Calculated results with some random noise added

alpha-Al2O3, Cl at a site normally held by O as a nearest neighbour of a vacancy on the Al sublattice / approximate HSE06 (remark: Cl_O–v_Al can rearrange into a lower defect) / position of the +1/0 level above the VBM 1.34 eV
polar orthorhombic HfO2, La in place of one Hf atom beside a F atom occupying an O site / approximate HSE06 (remark: the host may rearrange around F_O–La_Hf(+2)) / location of ε(+2/+1) above the valence band edge 0.86 eV